Machine-learning estimates, not calculations

Crystal & Method & Remark & Interfacial work of separation [J/m^2] \\
\hline
R-3m CuAlO2(01-12) on Cmcm BaZnOS(010) & ML-predicted r²SCAN+rVV10 & - & 0.93 \\
rutile IrO$_{2}$(110) covered by tetragonal FePd(101) & ML-predicted r²SCAN+rVV10 & - & 2.81 \\
C40 NbGe$_{2}$(10$\bar{1}$0) covered by tetragonal Mo$_{5}$Ge$_{3}$(110) & ML-predicted r²SCAN+rVV10 & - & 3.51 \\
P6322 Ni3N(0001) on Fdd2 PtF4(010) & ML-predicted r²SCAN+rVV10 & this method failed a lab check: work of separation & 3.08 \\